Estimates for ideal, clean interfaces

- LiF(100) (Fm$\bar{3}$m) on top of RbPrSe$_{2}$(10$\bar{1}$1) (R$\bar{3}$m): ML-estimated r2SCAN+rVV10 work of separation per unit area 0.22 J/m²
- P63/mcm Ti5Si3(10-11) on R-3m Bi2Te2S(0001): ML-estimated r2SCAN+rVV10 (remark: this method failed a lab check: work of separation) work of separation per unit area 1.7 J/m²
- Fm-3m LiF(100) on Fd-3m Si(111): ML-estimated r2SCAN+rVV10 work of separation per unit area 0.47 J/m²
- rhenium diboride-type ReB$_{2}$(10$\bar{1}$0)–Cu(001) interface: ML-estimated r2SCAN+rVV10 (remark: this method has passed no lab check, and failed one on pairs that react) interface separation energy 3.96 J/m²
- BaSrTi$_{2}$O$_{6}$(100) (I4mm) [perovskite (110)] on top of NdRhO$_{3}$(100) (Pnma): ML-estimated r2SCAN+rVV10 work of separation per unit area 2.97 J/m²
- Ta$_{5}$Ge$_{3}$(110) (I4/mcm) on top of GaF$_{3}$(01$\bar{1}$2) (R$\bar{3}$c): ML-estimated r2SCAN+rVV10 (remark: this method failed a lab check: work of separation) work of separation per unit area 1.72 J/m²
- Nd(0001) (P6$_{3}$/mmc) on top of Cs(110) (Im$\bar{3}$m): ML-estimated r2SCAN+rVV10 work of separation per unit area 0.45 J/m²
- B-type pentoxide-type Nb$_{2}$O$_{5}$(110)–Ta(110) interface: ML-estimated r2SCAN+rVV10 (remark: this method failed a lab check: a work of adhesion's change between two substrates) interface separation energy 2.54 J/m²
- SrIn$_{2}$P$_{2}$(0001) (P6$_{3}$/mmc) on top of PtS(101) (P4$_{2}$/mmc): ML-estimated r2SCAN+rVV10 work of separation per unit area 1.87 J/m²
- Rh$_{2}$P(111) (Fm$\bar{3}$m) on top of Hf$_{5}$Te$_{4}$(110) (I4/m): ML-estimated r2SCAN+rVV10 work of separation per unit area 1.81 J/m²
- VNi$_{3}$(001) (I4/mmm) on top of Ti(10$\bar{1}$0) (P6$_{3}$/mmc): ML-estimated r2SCAN+rVV10 work of separation per unit area 5.34 J/m²
- Ti$_{6}$Ge$_{5}$(011) (Ibam) on top of TiSi$_{2}$(111) (Fddd): ML-estimated r2SCAN+rVV10 work of separation per unit area 3.07 J/m²
- BaZrO$_{3}$(110) (Pm$\bar{3}$m) on top of PtGeSe(010) (Pca2$_{1}$): ML-estimated r2SCAN+rVV10 work of separation per unit area 0.53 J/m²
- NbRu(110) (P4/mmm) on top of LiAlSi(100) (F$\bar{4}$3m): ML-estimated r2SCAN+rVV10 (remark: this method failed a lab check: work of separation) work of separation per unit area 3.56 J/m²
- WSe$_{2}$(0001) (P6$_{3}$/mmc) on top of GaSb(111)A (F$\bar{4}$3m): ML-estimated r2SCAN+rVV10 work of separation per unit area 0.32 J/m²
- Co(0001) on VSi2(0001) (C40 structure): ML-estimated r2SCAN+rVV10 (remark: this method has passed no lab check, and failed one on pairs that react) interface separation energy 4.43 J/m²
- Pnnm CuSe2(010) on Pnma Ba3GeO(010): ML-estimated r2SCAN+rVV10 (remark: this method failed a lab check: work of separation) work of separation per unit area 1.12 J/m²
- Ta$_{3}$B$_{2}$(100) (P4/mbm) on top of SrCaGe(101) (Pnma): ML-estimated r2SCAN+rVV10 (remark: this method failed a lab check: work of separation) work of separation per unit area 2.36 J/m²
- Ti$_{6}$O(0001) (P$\bar{3}$1c) on top of NbGe$_{2}$(0001) (P6$_{2}$22): ML-estimated r2SCAN+rVV10 work of separation per unit area 4.81 J/m²
- NiO(100) (Fm$\bar{3}$m) on top of InSe(0001) (P6$_{3}$/mmc): ML-estimated r2SCAN+rVV10 work of separation per unit area 0.55 J/m²
- P63/mmc PdTe(0001) on I4/mcm Ir3Si(001): ML-estimated r2SCAN+rVV10 work of separation per unit area 2.93 J/m²
- As(0001) (R$\bar{3}$m) on top of KI(100) (Fm$\bar{3}$m): ML-estimated r2SCAN+rVV10 (remark: this method failed a lab check: work of separation) work of separation per unit area 0.22 J/m²
- P4/mbm Nb3Si2(110) on Pm-3m KZnF3(110): ML-estimated r2SCAN+rVV10 (remark: this method failed a lab check: work of separation) work of separation per unit area 1.68 J/m²
- P63/mmc Tc(10-10) on F-43m CdSe(110): ML-estimated r2SCAN+rVV10 (remark: this method failed a lab check: work of separation) work of separation per unit area 1.88 J/m²
- I4/mmm Gd2BiO2(001) on Pm-3m SrMg(100): ML-estimated r2SCAN+rVV10 work of separation per unit area 2.05 J/m²
- TaB(111) (Cmcm) on top of Zr$_{2}$Si(101) (I4/mcm): ML-estimated r2SCAN+rVV10 work of separation per unit area 3.96 J/m²
- I41/a CaWO4(112) on Fd-3m Si(111): ML-estimated r2SCAN+rVV10 work of separation per unit area 1.19 J/m²
- NbN(10$\bar{1}$0) (P$\bar{6}$m2) on top of CrSb(10$\bar{1}$0) (P6$_{3}$/mmc): ML-estimated r2SCAN+rVV10 work of separation per unit area 1.56 J/m²
- ScB$_{2}$(0001) (P6/mmm) on top of NbAs$_{2}$(001) (C2/m): ML-estimated r2SCAN+rVV10 work of separation per unit area 3.83 J/m²
- ZrN(100) (Fm$\bar{3}$m) on top of Cs(110) (Im$\bar{3}$m): ML-estimated r2SCAN+rVV10 work of separation per unit area 0.33 J/m²
- Mo(110) on Sn-ended SrSnO3(010) (orthorhombic perovskite structure): ML-estimated r2SCAN+rVV10 (remark: this method failed a lab check: a work of adhesion's change between two substrates) interface separation energy 3.01 J/m²
- Pnma MgB4(101) on Pm-3m CsBr(110): ML-estimated r2SCAN+rVV10 work of separation per unit area 0.59 J/m²